Formula & Space group & Case & Theory & Remark & Result \\
\hline
NaFe$_2$Hg$_5$Pt$_2$Rh$_{12}$ & P4mm, #99 & neutral Rh monovacancy, Rh-rich & ML-r2SCAN & - & ΔE$_f$ 0.51 eV \\
Si–Al–O–N glass (28.7 at.% Si, 6.3 at.% Al, 61.1 at.% O and 3.9 at.% N) & - & - & ML-r²SCAN+rVV10 & a learned potential made the glass & material density 2.36 g/cm^3 \\
LaPuMg$_2$Sb$_2$O$_2$ & P4mm, #99 & - & ML-r2SCAN & - & effective mass of a hole (m*$_h$) 0.89 m₀ \\
GeSbTe glass (atomic ratio Ge:Sb:Te = 16:11:73) & - & - & ML-r²SCAN+D3 & a learned potential made the glass & E$_{form}$ 0.06 eV per atom \\
Mo4O7F5 & P1 & - & ML-r²SCAN+U and HSE06 & - & static dielectric constant ε$_0$ 15.1 \\
sodium molybdenum sulfide (Na$_4$Mo$_5$S$_{20}$) & P1, #1 & - & ML-r²SCAN+rVV10 & - & incompressibility 26.3 GPa \\
amorphous Mg39Al29Ta24Si8 oxide & - & - & an ML model of a learned potential & - & mass density ρ$_m$ 4.60 g/cm^3 \\
Na$_5$WSbSe$_2$S$_6$ & Pm, #6 & - & ML-r2SCAN & - & ε$_{inf}$ 4.11 \\
fcc platinum & - & Y at infinite dilution & ML-r2SCAN & - & solution energy relative to the elemental solute -3.85 eV \\
La-Pd-Ag compound La$_6$PdAg$_2$ & Amm2, #38 & - & ML-r2SCAN & - & incompressibility 39.9 GPa \\
calcium ferrite (CaFe$_2$O$_4$) & - & interchange of one Fe atom and one Ca atom, charge: 0 & ML-r2SCAN & - & close anti-site pair energy 2.52 eV \\
Gd$_6$CrSi$_2$S$_{14}$ & P1, #1 & interchange of one Gd atom and one Cr atom, charge: 0 & ML-r²SCAN+rVV10 & - & close anti-site pair energy 1.52 eV \\
(103) ThPdNSBr surface & Pmmn, #59 & - & ML-r2SCAN & - & surface energy γ 0.59 J/m2 \\
indium silicide (InSi) & Pnma, #62 & (001)-oriented surface & ML-r2SCAN & - & surface energy γ 0.58 J/m2 \\
thallium calcium iodide (TlCaI$_3$) & Pnma, #62 & - & ML-r²SCAN+rVV10 & - & predicted band gap 3.59 eV \\
Pt2AgGe4 & P-4 & - & ML-r²SCAN, from the Fermi surface & - & average plasma frequency 3.79 eV \\